# Output of a DFT surrogate for known or invented materials (not simulated directly)

Formula	Symmetry	Case	Functional	Result
As2Ga3LiSe2	P-4m2, no. 115	-	ML-r²SCAN shifted to the HSE06 gap	refractive index for 589 nm light polarised normal to the c axis 3.1
F5FeHg	P21/c, no. 14	-	ML-r2SCAN	energy of the lowest non-ferromagnetic order relative to the ferromagnetic state -84 meV per magnetic atom
Mg3N8Nb3Sc	R-3m, no. 166	-	ML-r2SCAN	bandgap pressure coefficient α_P -7 meV/GPa
Ge2Ru3Ta2	R3m, no. 160	-	ML-HSE06	estimated minimum vertical band gap in the presence of SOC 1.4 eV
Ba2Ho(BO3)2I	P21/m	-	ML-r2SCAN	vibrational Helmholtz free energy at 600 K -63 meV/atom
ordered GdMg1.5Zn0.5Sn	P4/mmm, no. 123	-	ML-r2SCAN	SOC-corrected cohesive energy 3.0 eV atom⁻¹
MnScSe3Tl	Cmcm, no. 63	T/K = 300	ML-r2SCAN	κ-weighted median phonon speed 1.5 km s⁻¹
Fe3La2Si	R-3m, no. 166	-	ML-r2SCAN	spin polarisation of the current 19 %
Cs4ZnSb2	R-3m	-	ML-r²SCAN+rVV10	maximum phonon gap 170 cm^-1
Ba7In3P2	Cmmm	-	ML-r2SCAN	C66 12 GPa
La3Ga2NiP6Pd3	I-4	-	ML-r2SCAN	Fermi-level density of states 0.31 per eV per atom
trigonal Li2ZrF6(10-10)/cubic GaAs(110) heterojunction	-	-	ML-r²SCAN+rVV10 with HSE06 band edges	conduction-band edge of the film above that of the substrate 1.8 eV
C15H12N4S	P-1, no. 2	-	ML-HSEsol	estimated SOC-corrected band gap 3.1 eV
InLa2Mg6	P4/mmm, no. 123	-	ML-r2SCAN	cohesive energy 2.5 eV atom⁻¹
Zr4Y3S	Pm-3m	-	ML-r2SCAN	opaque-surface solar absorptance α_sol 41 %
Cs6F8Sr	R-3, no. 148	-	ML-r²SCAN with spin–orbit coupling	spin-orbit-induced spin splitting in the valence band 0.0 meV